SrMg2O3 (space group Cmc21, no. 36) was studied in ML-DD-r²SCANH with spin-orbit coupling, where its excess of the least direct gap over the band gap by DD-r2SCANH equals 0.036 eV.
NbSnSe3S2 (space group Cmcm) was studied in ML-r²SCAN+rVV10, where its longitudinal sound speed equals 3.40 km/s.
Within ML-DFT-r2SCAN, BaSrGd4O8 (space group P63mc, no. 186) is found to have an electron mass (along c) of 1.07 m_e.
PdAgAs2 (space group P-3m1, no. 164) was studied in ML-DFT-r2SCAN, where its reflectance (450 nm) equals 58.1 %.
Mg4InGa56Sn3 (space group I4/mmm, no. 139) was studied in ML-DFT-r2SCAN, where its daylight through a 10 nm film equals 9.1 %.
Y5Au2N (space group I4/mcm, no. 140) was studied in ML-DFT-r2SCAN, where its rms Fermi velocity equals 2.10 ×10⁵ m/s.
BaY8Cr2Si3S8 (space group I4/mmm, no. 139) was studied in ML-DFT-r2SCAN, where its reflectance (dip in reflectance) equals 26.8 %.
Within ML-DFT-r2SCAN, Cu2AgAu2Al2 (space group C2/m, no. 12) is found to have a formation energy with spin-orbit coupling of -0.20 eV/atom.